Machine-learning estimates, not calculations

When substitutional Ti on the Si sublattice next to interstitial C in 4H-SiC is calculated with estimated HSE06 (remark: shallow levels aren't counted), the ε(0/-1) above the valence band maximum is 2.22 eV.
We ran ML-estimated r2SCAN on mobile interstitial Fe with charge +3 in ZrO2 [P42/nmc] (tetragonal) and found that its migration barrier is 2.26 eV.
We ran ML-estimated HSE06 on substitutional Cd on the Al sublattice paired with substitutional Li on the La sublattice in rhombohedral perovskite LaAlO3 (remark: shallow levels aren't counted) and found that its ε(-1/-2) − E_V is 1.15 eV.
When the nearest-neighbour configuration of one Zn atom in place of a host Sn atom and the La-on-Sn substitution in rutile SnO2 is calculated with estimated HSE06, the reaction energy gain for La_Sn(-1) + Zn_Sn(-2) → La_Sn–Zn_Sn(-3) is -0.53 eV.
We ran ML-estimated HSE06 on the La_Ti-Si_Sr pair in antiferrodistortive SrTiO3 and found that its binding energy (positive if they attract) (La_Ti(0) + Si_Sr(+2) → La_Ti–Si_Sr(+2)) is 0.58 eV.
When the +1 state of interstitial Li in WS2 (bulk 2H) is calculated with surrogate HSE06, the migration barrier is 0.53 eV.
We ran surrogate r2SCAN on vacancy-mediated Bi diffusion in TiC [Fm-3m] (rock-salt, on Ti's site, paired with a vacancy of Ti) and found that its hopping barrier for long-range diffusion is 5.44 eV.
We ran estimated HSE06 on the F_O-Ni_Ga pair in β-Ga2O3 and found that its neutral binding energy is 3.5 eV.
When the C_O-Fe_Zr pair in Hf0.5Zr0.5O2 in hafnia's polar orthorhombic form, with Hf and Zr in alternate (001) planes is calculated with surrogate HSE06, the binding energy (positive if they attract) (C_O(+6) + Fe_Zr(0) → C_O–Fe_Zr(+6)) is 1.25 eV.
We ran estimated HSE06 on a vacancy of As next to interstitial K in zinc-blende GaAs and found that its charge-conserving binding energy for v_As(+1) + K_i(+1) → v_As–K_i(+2) is 0.4 eV.
When the nearest-neighbour pair of Co at an interstitial site and P at a site normally held by Si in diamond cubic Si is calculated with surrogate HSE06 (remark: shallow levels aren't counted), the +2/+1 ionization level above the VBM is 0.6 eV.
We ran ML-estimated HSE06 on Mo on Cu's site next to Zn on Cu's site in cuprite Cu2O (remark: shallow levels aren't counted) and found that its +2/+1 thermodynamic level (from VBM) is 0.96 eV.
We ran surrogate HSE06 on a nearest-neighbor pair of a beryllium atom at an interstitial site and substitutional nitrogen on the oxygen sublattice in α-Al2O3 [R-3c] (remark: shallow levels aren't counted) and found that its transition level above valence band (+2/+1) is 1.04 eV.
We ran estimated HSE06 on the Li_i-Li_i pair in m-HfO2 (remark: shallow levels aren't counted) and found that its +2/0 thermodynamic level (from VBM) is 4.99 eV.
When the 1NN complex of Ta at a site normally held by In with a single O interstitial in In0.5Ga0.5As, with In and Ga in alternate (001) planes (the real alloy is mostly random) is calculated with ML-predicted HSE06, the binding energy associated with Ta_In(+2) + O_i(0) → Ta_In–O_i(+2) is 0.33 eV.
We ran ML-predicted HSE06 on substitutional Mo on the Y sublattice next to an extra, interstitial Cu atom in cubic Y2O3 [Ia-3] and found that its complex binding energy for total charge -2 is 0.98 eV.
When C on the La sublattice as a nearest neighbour of a vacancy left by a missing O atom in hexagonal La2O3 is calculated with ML-predicted HSE06, the binding energy (positive if they attract) (C_La(+3) + v_O(+2) → C_La–v_O(+5)) is 0.16 eV.
When substitutional F on the As site immediately neighbouring the Y_B substitutional defect in cubic BAs [F-43m] is calculated with ML-HSE06, the energy gain upon F_As(0) + Y_B(0) → F_As–Y_B(0) is 2.18 eV.
We ran ML-predicted HSE06 on one Lu atom in place of a host Mg atom and As at a site normally held by O on neighbouring sites in rock-salt MgO (remark: shallow levels aren't counted) and found that its position of the +3/+2 level above the VBM is 0.79 eV.
We ran ML-HSE06 on a nearest-neighbor pair of a Se atom occupying a Ge site and Ga substituting for Si in zinc-blende SiGe [F-43m] (an ordered alloy) and found that its complex binding energy with E_F at the conduction band's bottom is 0.52 eV.
When carbon migration by the interstitial mechanism in GeO2 [P3121] (α-quartz, charge 0) is calculated with ML-r2SCAN, the migration barrier is 2.2 eV.
When the Li_i defect immediately neighbouring a single I atom replacing Se in zinc-blende ZnSe is calculated with ML-predicted HSE06, the binding energy for E_F pinned at the conduction band's bottom is -0.37 eV.
When B on the Si site paired with a Na_Si substitution in α-quartz SiO2 [P3221] is calculated with ML-predicted HSE06 (remark: shallow levels aren't counted), the transition level above valence band (-3/-4) is 5.38 eV.
We ran ML-predicted HSE06 on the Ge_Si-Mn_Si pair in β-Si3N4 (remark: shallow levels aren't counted) and found that its ε(-1/-2) above the valence band maximum is 3.34 eV.